Crystal  Symmetry  System  Method  Remark  Result
Be3In2Ti6O18  P6/mcc  -  ML-r²SCAN  -  enthalpy of formation -2.94 eV per atom
Li31MnO8SI15  Cm  -  ML-HSE06  -  predicted bandgap 4.14 eV
CaSi2ZrN4  P2_1/m  -  ML-r²SCAN  -  modulus of elasticity in shear 109 GPa
CuAu2F12  C2/c  at a temperature of 300 K  ML-r²SCAN  -  κ_L (isotopically pure) 1.23 W m-1 K-1
Cd3Te2Se  Cc  Zn substitutional on Cd  ML-HSE06  further charges may be stable  (1-/0) charge transition level above the VBM 1.95 eV
P4/nmm TaMoN(001) on P63/mmc LiNbO2(0001)  -  -  ML-r2SCAN+rVV10  this method failed a lab check  interfacial work of separation 0.94 J/m^2
Cd(NH2)I  Pmma  -  ML-HSE06  -  predicted bandgap 3.38 eV
Ce(111) on Ga2O3(11−20) (corundum structure)  -  -  ML-r2SCAN+rVV10 with HSE06 band edges  -  Schottky barrier Φ_n 0.18 eV
La2TbLuTe6  Cc  -  ML-r²SCAN  -  ε_elec from r2SCAN 9.1
La2Ta8Bi6AuO33  P6_3/mmc  -  ML-r²SCAN  -  B_0 136 GPa
Ni3Al8  C2/m  Al and Ni on each other's sites, charge: 0  ML-r²SCAN  -  formation energy of a pair of neighbouring anti-site defects 1.56 eV
Zr5Bi3N  P6_3/mcm  neutral N vacancy, at the N-rich extreme  ML-r²SCAN  -  E_form 2.43 eV
(131) Na2Fe3O5 surface  Cmcm  -  ML-r2SCAN+U+rVV10  -  valence band maximum below the vacuum level 3.96 eV
CsNaIrF6  P312  -  ML-r²SCAN  -  m_e* 31 m0
Ca2GeO4  Pnma  Ga on Ge's site  ML-r2SCAN with HSE06 band edges  further charges may be stable  (1-/0) charge transition level above the VBM 1.95 eV
Nb2Fe2InSb  I-42d  -  ML-r²SCAN  -  m_e* 0.64 m0
1T-TaSe2 contact to ML SnSe  -  -  ML-r2SCAN+rVV10 with HSE06 band edges  this method failed a lab check  Schottky barrier Φ_n 1.45 eV
RbGeSe3  P2_1/c  N substitutional on Se  ML-r2SCAN+rVV10 with HSE06 band edges  further charges may be stable  (1-/0) charge transition level above the VBM 1.09 eV
N-terminated Ti3AlN(001)/Ni(111) interface  -  -  ML-r2SCAN+rVV10  this method failed a lab check  interfacial work of separation 3.76 J/m^2
amorphous Si89Mg11 oxynitride with 16% N  -  -  ML-HSE06  a learned potential made the glass  predicted electronic band gap taking tail states into account 4.92 eV
Ga3FeF7  Cm  -  ML-r2SCAN+U  -  effective mass of holes 8.0 m0
Ga0.5625In0.4375As/Mg0.5Cd0.5Te heterostructure (substrate: CdTe(001))  -  -  ML-HSE06 + SOC  this method failed a lab check  valence band lineup (first layer measured from the second layer) 0.84 eV
MoIrAl2  R-3m  -  ML-r²SCAN  -  ω_p 5.03 eV
amorphous Co48Zr22Ta23Cr7  -  -  ML-r²SCAN  a learned potential made the glass; the modulus is about 15% above a fully relaxed glass's  modulus of elasticity 119 GPa